According to ML-r2SCAN, triclinic Ba7LaTa4Nb3O24 (P1) has a density of 7.5 g/cm³.